amorphous Si56K31Sr13 oxynitride with 39% N by ML-r²SCAN with HSE06's shift (remark: a learned potential made the glass; this method failed a lab check) => refractive index at 633 nm 1.703
melt-quenched amorphous zinc magnesium indium oxide (Mg/(Zn+Mg+In) = 0.38, In/(Zn+Mg+In) = 0.05) by ML-r²SCAN with HSE06's shift (remark: a learned potential made the glass; this method failed a lab check) => refractive index at 633 nm 1.927
amorphous Si72Sr26Y2 oxynitride with 85% N by ML-r²SCAN with HSE06's shift (remark: a learned potential made the glass; this method failed a lab check) => refractive index at 633 nm 1.987
melt-quenched amorphous tin indium silicon oxide (In/(Sn+In+Si) = 0.26, Si/(Sn+In+Si) = 0.07) by ML-r²SCAN with HSE06's shift (remark: a learned potential made the glass; this method failed a lab check) => refractive index at 633 nm 2.049